ML-DFT-r2SCAN predicts that orthorhombic PaVO5 (Pnma) has a modulus of elasticity in shear of 32.2 GPa.
ML-DFT-PBEsol gives tetragonal Ta4PtSi3 (I4/mcm) a modulus of elasticity in shear of 103 GPa.
ML-DFT-r2SCAN predicts that monoclinic MgNi2Ag (Pm) has a modulus of elasticity in shear of 46.9 GPa.
ML-DFT-r2SCAN predicts that monoclinic LiInP2O7 (P2_1) has a modulus of elasticity in shear of 37.7 GPa.